Machine-learned estimates follow: all values approximate what the named method would give, and none is a calculation or measurement. Some random noise has been added.

The work of separation obtained with estimated r2SCAN+rVV10 for a layer of Ru(0001) on a substrate of SiO2(101) (α-cristobalite structure) with 3.7e14 N atoms per square centimetre sandwiched between them (remark: this method failed a lab check: a work of adhesion's change between two substrates) is 0.34 J/m².
Evaluating the defect-pair binding energy (all species neutral, positive for attraction) for the 1NN complex of Co at an interstitial site with the O_As substitutional defect in In0.5Ga0.5As, with In and Ga in alternate (001) planes (the real alloy is mostly random) with estimated HSE06 gives 0.6 eV.
If estimated HSE06 is used for the 1NN complex of an interstitial H atom with substitutional Ca on the La site in rhombohedral LaAlO3, the resulting pair dissociation energy (energy needed to split the neutral pair into isolated neutral defects) is 4.5 eV.
[estimated r2SCAN] The best-site segregation energy for amorphous HfSiO4 on Si(001) with a substitutional Al atom at the interface (remark: an idealized interface; a learned potential made the glass) is -0.67 eV.
Density functional theory with estimated HSE06 puts the pair binding energy (energy of the isolated neutral defects minus that of the neutral pair) for a complex of the Cd-on-Ge substitution and an extra Zr atom between lattice sites at nearest-neighbour separation in SiGe (F-43m) at about 2.30 eV.
For Ta(110) deposited over 11.9 atoms/nm² of C on Mn5Si3-type Ti5Si3(10-10) (remark: this method has passed no lab check, and failed one on pairs that react), estimated r2SCAN+rVV10 gives the relaxed work of separation (cost per unit area of detaching the film, with the impurity on the more favourable face) as about 3.4 J/m2.
The value we adopt for the estimated HSE06 pair dissociation energy (energy needed to split the neutral pair into isolated neutral defects) of a pair of adjacent defects in Si (Fd-3m) comprising one B atom in an interstitial position and the Y_Si substitutional defect is 3.89 eV.
According to estimated r2SCAN, the interface segregation energy (lowest-energy interface site minus semiconductor bulk site) for the amorphous Ga2O3/Si(001) interface with an extra Cu atom between lattice sites (remark: an idealized interface; a learned potential made the glass) equals about -0.5 eV.
The estimated HSE06 complex binding energy (sum of the two neutral formation energies minus that of the neutral pair) for a defect pair in SiGe with Sc at a site normally held by Ge next to the O-on-Ge substitution is 3.2 eV.
Evaluating the defect-defect binding energy for the nearest-neighbour pair of the Cu_i defect and an extra Ru atom between lattice sites in wurtzite GaN (remark: all defects neutral) with estimated HSE06 gives about 0.9 eV.
According to estimated HSE06, the binding energy (neutral pair relative to its separate neutral parts, positive if bound) for Sr substituting for Al and a single Pt atom replacing Al on neighbouring sites in wurtzite AlN equals about 0.93 eV.
Our estimated HSE06 estimate of the binding energy (neutral pair relative to its separate neutral parts, positive if bound) for Y occupying one Zr site next to substitutional Sn on the Zr site in ZrO2 (P21/c) is 0.4 eV.
For the association energy (energy released on pairing, with all species neutral) of interstitial O immediately neighbouring a single Ta atom replacing Ge in germanium, estimated HSE06 yields 2.2 eV.
Estimated HSE06 puts the binding energy (drop in energy from two distant neutral defects to one neutral pair) for BN (P63/mmc) with an extra Sc atom between lattice sites sitting right next to a single Fe atom replacing B at about 3.9 eV.
The incremental interstitial binding energy for a single Hf interstitial attached to the dopant-decorated vacancy S2V in germanium (remark: all defects neutral), according to estimated HSE06, is 3.3 eV.
